crystal & symmetry & method & formation energy with spin-orbit coupling [eV/atom] \\
\hline
U3Co3Sb4 & I-43d & ML-r2SCAN & -0.50 \\
monoclinic RbLi3TeSe & No. 12 & ML-r2SCAN+rVV10 & -1.29 \\